Estimates, from a fitted model

For each compound: ML-estimated thermal conductivity [W m⁻¹ K⁻¹]; ML-estimated bulk modulus [GPa]; ML-estimated Debye temperature [K]
LiY₀.₁₂Lu₀.₈₈F₄ is 4.0, 86, 364
ErSbPd is 2.7, 100, 268
Rb₆NaBi₄I₁₂Cl₇ is 0.24, 13.8, 123
Ba₁.₉Ca₀.₁Tl₂O₅ is 1.4, 89, 249
Tm0.01Sc0.99BO3 is 21, 166, 719
CaMg0.8Co0.2C2O6 is 4.3, 97, 571
SrSi6Ni10 is 14, 159, 444
Lu₆SeO₁₂ is 3.0, 171, 396